# Output of a DFT surrogate for possibly hypothetical materials (not simulated directly)

We ran ML-r2SCAN+rVV10 with HSE06 band edges on cubic CuCl(110) on a cuprite Cu₂O(110) substrate and found that its hole barrier from the film into the substrate is -0.2 eV. When GaAs0.25Sb0.75/AlSb on In0.625Ga0.375Sb(001) is calculated with ML-HSE06 + spin-orbit coupling (remark: this method failed a lab check), the electron barrier from the first layer into the second layer is 0.9 eV. When the (100) surface of Ti₃MnO₈ (space group P4̄m2, No. 115) is calculated with ML-r²SCAN, the surface energy σ is 0.9 J m-2. We ran ML-r2SCAN+rVV10 on the Cu(001)/B-terminated aluminium diboride-type MgB₂(0001) interface (remark: this method failed a lab check) and found that its ideal work of separation (W_sep) is 4.3 J m-2.